Surrogate-model predictions

RuAl(110) on Ta2C(01−12) (anti-CdI2 type)
functional: surrogate r2SCAN+rVV10
remark: this method has passed no lab check, and failed one on pairs that react
interfacial work of separation: 3.96 J m⁻²

Ni3Si(110) deposited on A15 W(100)
functional: surrogate r2SCAN+rVV10
interfacial work of separation: 5.7 J m⁻²

Im-3m Li(110) on P-3m1 TiS2(0001)
functional: surrogate r2SCAN+rVV10
remark: this method failed a lab check: work of separation
interfacial work of separation: 2.25 J m⁻²

TmMg(110) deposited on Zr2Se(110)
functional: surrogate r2SCAN+rVV10
interfacial work of separation: 2.3 J m⁻²

Mg(10-10) deposited on SrTa4O11(10-12)
functional: surrogate r2SCAN+rVV10
remark: this method failed a lab check: work of separation
interfacial work of separation: 1.36 J m⁻²

K2PdCl4(001) deposited on BaS3(001)
functional: surrogate r2SCAN+rVV10
interfacial work of separation: 0.21 J m⁻²

CoSn(10-10) deposited on Ni3C(01-12)
functional: surrogate r2SCAN+rVV10
interfacial work of separation: 3.25 J m⁻²

FeF2(101) deposited on GeSe(100)
functional: surrogate r2SCAN+rVV10
interfacial work of separation: 0.44 J m⁻²

In(110) deposited on Ti3Se4(10-10)
functional: surrogate r2SCAN+rVV10
interfacial work of separation: 1.14 J m⁻²

TaC(100) deposited on Cu15Si4(100)
functional: surrogate r2SCAN+rVV10
interfacial work of separation: 2.36 J m⁻²

Fm-3m Ca(110) on P-3m1 CaCd2Sb2(0001)
functional: surrogate r2SCAN+rVV10
remark: this method failed a lab check: work of separation
interfacial work of separation: 1.7 J m⁻²

SrTiO3(100) deposited on BaCu2O2(001)
functional: surrogate r2SCAN+rVV10
interfacial work of separation: 2.58 J m⁻²